Approximate values: calculated results with some random noise added.

Approximate hybrid DFT (HSE06) pairing energy for neutral defects (positive if bound) for Ti_Al–H_i in AlN: 3.20 eV.
In the approximate hybrid DFT (HSE06) description of substitutional C on Ge or Si sites at the Si0.5Ge0.5/Ge(001) interface (1.55×10¹⁴ per cm²) (remark: the alloy is an ordered stand-in), the shift in band alignment of Si0.5Ge0.5 with respect to germanium is 0.00 eV.
[approximate hybrid DFT (HSE06)] The metastable (−1/−2) double acceptor level above the valence band for a C_O center in baddeleyite (ZrO2) is about 2.6 eV.
The table lists the approximate r2SCAN+rVV10 with HSE06 band edges conduction-band offset (CaF2 minus CdSe) for α-CaF2(110) deposited on cubic CdSe(110) as 4.3 eV.
For reference, the approximate DFT (r2SCAN) (0/−2) transition level above the valence band for Ca on Hf's site next to Si on Hf's site in monoclinic HfO2 (P21/c) (remark: the host may rearrange around Ca_Hf–Si_Hf(0)) is about 0.57 eV.
The approximate DFT (r2SCAN) prediction for the (−2/−3) triple acceptor level above the valence band of Ca_Zr–Nb_Zr in monoclinic ZrO2 (P2_1/c) is 4.5 eV.
What does approximate DFT (r2SCAN) give for the minimum energy found with respect to the nearest pair for charge +2 and defect–defect distance 5.67 Å of S_As–Te_As in GaAs? about -0.31 eV.
Checked the approximate HSE06 with spin–orbit coupling conduction-band offset (In0.1875Ga0.8125As0.5625Sb0.4375 minus In0.125Al0.0625Ga0.8125As) for an In0.125Al0.0625Ga0.8125As/In0.1875Ga0.8125As0.5625Sb0.4375 heterostructure, coherently strained to (001)-oriented InP and got about 0.3 eV.
The entry for N_O–Y_Hf in HfSiO4 (I4_1/amd) (remark: the host may rearrange around N_O–Y_Hf(+1)) records the approximate hybrid DFT (HSE06) (+1/0) donor level below the conduction band as 5.41 eV.
